Predictions of a model fitted to DFT for real and hypothetical materials (not simulated directly)

CaB2C2 (Pnnm) / ML-DFT-r2SCAN / hole mass parallel to the c-axis: 0.48 m_0
MgCuCdF6 (P-31c) / ML-DFT-r2SCAN / hole mass parallel to the c-axis: 11.9 m_0
Au2 Ca3 O9 Sr1 (P-3m1, No. 164) / ML-DFT-r2SCAN / hole mass parallel to the c-axis: 2.95 m_0
Ba2 H6 Mg1 (P-3m1, No. 164) / ML-DFT-r2SCAN / hole mass parallel to the c-axis: 0.90 m_0
Hg1 O3 Pd1 (R-3, No. 148) / ML-DFT-r2SCAN / hole mass parallel to the c-axis: 2.28 m_0
Na2LiBiCl6 (R3) / ML-r2SCAN+rVV10 / hole mass parallel to the c-axis: 6.7 m_0
EuC4N2H4Cl2 (P2_1, No. 4) / ML-r2SCAN+rVV10 / hole mass parallel to the c-axis: 25.8 m_0
Sr2UIn5Ag3S14 (C2/m) / ML-r2SCAN+rVV10 / hole mass parallel to the c-axis: 1.40 m_0
C20H22N8Pd (P-1, No. 2) / ML-r2SCAN+rVV10 / hole mass parallel to the c-axis: 4.1 m_0
Ca3GeCl8 (R-3m) / ML-r2SCAN+rVV10 / hole mass parallel to the c-axis: 4.4 m_0
At5 K2 Po2 Rb5 Zn1 (P2_1, No. 4) / ML-r2SCAN+rVV10 / hole mass parallel to the c-axis: 4.3 m_0
Ca1 F8 Y2 (P4/mmm, No. 123) / ML-DFT-r2SCAN / hole mass parallel to the c-axis: 4.4 m_0
K1 O3 Sb1 (Pmmn, No. 59) / ML-DFT-r2SCAN / hole mass parallel to the c-axis: 6.6 m_0
Gd2 O5 W1 (Cmcm, No. 63) / ML-r2SCAN+U / hole mass parallel to the c-axis: 1.89 m_0
Bi2 Co1 In1 O6 (R3, No. 146) / ML-r2SCAN+U / hole mass parallel to the c-axis: 4.9 m_0
Na8CeO6 (R-3) / ML-DFT-r2SCAN / hole mass parallel to the c-axis: 13.4 m_0